cubic LaTe(100)/orthorhombic Gd₃GaO₆(110); ML-r2SCAN+rVV10 with HSE06 band edges (remark: this method failed a lab check; 4f levels left out); n-type barrier height 0.95 eV
junction between β-(Al₀.₃₇₅Ga₀.₆₂₅)₂O₃ and β-(Al₀.₇₅Ga₀.₂₅)₂O₃ (substrate: β-Al₀.₂₅In₀.₅Ga₁.₂₅O₃(001)); an ML model of a dielectric-dependent hybrid+SOC (remark: this method failed a lab check); CBO (β-Al₁.₅Ga₀.₅O₃ − β-Al₀.₇₅Ga₁.₂₅O₃) 0.60 eV
LaRhC2 (space group Amm2); ML-PBEsol+SOC; resistivity ρ at 300 K 69 μΩ-cm
Pd (space group Fm-3m), dilute Ca solute; ML-r2SCAN; enthalpy of solution from the pure element -1.88 eV
YCuGa₂ (space group Cmcm), (112) slab; ML-r2SCAN; work function 3.97 eV
amorphous Hf-Si-O-N (cation ratio Hf:Si = 71:29, N/(N+O) = 0.5); ML-r2SCAN+rVV10 (remark: a learned potential made the glass); modulus of elasticity in tension 158 GPa
Gd₇GaIr₇Cl₄₃ (space group P2/c); ML-r2SCAN+rVV10; m_e* 14.6 mₑ
Ca₄ZrC₉ (space group Im-3m); ML-r2SCAN; ΔE_f -0.18 eV atom⁻¹